Machine-learning estimates, not calculations

formula  functional  remark  result
P63/mmc VP(10-10) on Pm-3m Ti3AlN(100)  ML-r2SCAN+rVV10  -  work of separation per unit area 2.9 J/m²
F-43m InP(100) on Fm-3m Rb2Te(110)  ML-r2SCAN+rVV10  -  work of separation per unit area 0.7 J/m²
P6322 Ni3N(11-21) on Fm-3m Co(110)  ML-r2SCAN+rVV10  -  work of separation per unit area 3.9 J/m²
Fd-3m Ti2C(100) on R-3m Ti8C5(01-12)  ML-r2SCAN+rVV10  -  work of separation per unit area 4.6 J/m²
Pm-3m YPd3(111) on Fm-3m Al(111)  ML-r2SCAN+rVV10  -  work of separation per unit area 3.4 J/m²
tetragonal Hf2Si (001)/tetragonal InGaSb2 (100) [zincblende (110)] junction  ML-r2SCAN+rVV10  this method failed a lab check: work of separation  work of separation per unit area 2.5 J/m²
Os(0001) on ZrSiO4(100) (zircon structure)  ML-r2SCAN+rVV10  this method failed a lab check: a work of adhesion's change between two substrates  interface separation energy 0.9 J/m²
cubic SrMg (111)/rhombohedral CdCl2 (0001) junction  ML-r2SCAN+rVV10  this method failed a lab check: work of separation  work of separation per unit area 0.5 J/m²
trigonal Co2AlSi2 (11-20)/fluorite CaF2 (111) junction  ML-r2SCAN+rVV10  this method failed a lab check: work of separation  work of separation per unit area 0.5 J/m²
cubic RbAu (110)/orthorhombic LaGaO3 (100) junction  ML-r2SCAN+rVV10  -  work of separation per unit area 0.7 J/m²
tetragonal LaCuOSe (100)/orthorhombic Sr2PdO3 (001) junction  ML-r2SCAN+rVV10  -  work of separation per unit area 0.9 J/m²
hexagonal WN (0001)/cubic GaSb (111)B junction  ML-r2SCAN+rVV10  this method failed a lab check: work of separation  work of separation per unit area 3 J/m²
P4mm PbTiO3(100) on F-43m ZnSe(100)  ML-r2SCAN+rVV10  -  work of separation per unit area 1.1 J/m²
orthorhombic MgTi2O5 (001)/cubic antiperovskite Ca3PN (100) junction  ML-r2SCAN+rVV10  -  work of separation per unit area 1.9 J/m²
fluorite-type NiSi2 (110)/TiO2 (110) [P42/mnm] junction  ML-r2SCAN+rVV10  this method failed a lab check: work of separation  work of separation per unit area 0.8 J/m²
Al (001) on an IrO2 (100) substrate  ML-r2SCAN+rVV10  this method has passed no lab check, and failed one on pairs that react  interface separation energy 4.8 J/m²
cubic GeTe (110)/cubic LuNiSb (110) junction  ML-r2SCAN+rVV10  -  work of separation per unit area 1.9 J/m²
CuPd (110) on a LiTaO3 (11−20) substrate  ML-r2SCAN+rVV10  this method failed a lab check: a work of adhesion's change between two substrates  interface separation energy 1 J/m²
rhombohedral Sb (0001)/β-Mo2N (101) junction  ML-r2SCAN+rVV10  -  work of separation per unit area 2.8 J/m²
rhombohedral Bi4Se3 (0001)/tetragonal Pd4S (100) junction  ML-r2SCAN+rVV10  -  work of separation per unit area 1.7 J/m²
Fm-3m Co(100) on Fm-3m SnTe(110)  ML-r2SCAN+rVV10  this method failed a lab check: work of separation  work of separation per unit area 2.1 J/m²
Pm-3m ZrRh3(110) on R-3m Bi3Se4(0001)  ML-r2SCAN+rVV10  -  work of separation per unit area 2.8 J/m²
tetragonal Mo3B2 (201)/chalcopyrite CuInTe2 (110) junction  ML-r2SCAN+rVV10  this method failed a lab check: work of separation  work of separation per unit area 2 J/m²
P63/m Nb3Se4(10-10) on Fm-3m Co2FeAl(111)  ML-r2SCAN+rVV10  -  work of separation per unit area 2.4 J/m²
Fd-3m LaMg2(111) on Fm-3m Mg2Si(110)  ML-r2SCAN+rVV10  this method failed a lab check: work of separation  work of separation per unit area 1.6 J/m²
orthorhombic Sr3Sn2O7 (100)/orthorhombic SiS2 (010) junction  ML-r2SCAN+rVV10  -  work of separation per unit area 0.3 J/m²
L12 CuAu3 (110)/hexagonal CaIn2P2 (10-10) junction  ML-r2SCAN+rVV10  this method failed a lab check: work of separation  work of separation per unit area 1.3 J/m²
hcp Os (0001)/wurtzite CuI (0001)B junction  ML-r2SCAN+rVV10  this method failed a lab check: work of separation  work of separation per unit area 1.7 J/m²
fcc Pd (111)/cubic LaPb3 (111) junction  ML-r2SCAN+rVV10  -  work of separation per unit area 3 J/m²
cubic Nb3Pt (111)/trigonal CaO2H2 (0001) junction  ML-r2SCAN+rVV10  this method failed a lab check: work of separation  work of separation per unit area 1.2 J/m²
cubic Ca (100)/CsCl-type TlCl (110) junction  ML-r2SCAN+rVV10  this method failed a lab check: work of separation  work of separation per unit area 1 J/m²
I4/mmm TiH2(101) on Cmcm Ta3N5(001)  ML-r2SCAN+rVV10  this method failed a lab check: work of separation  work of separation per unit area 1.9 J/m²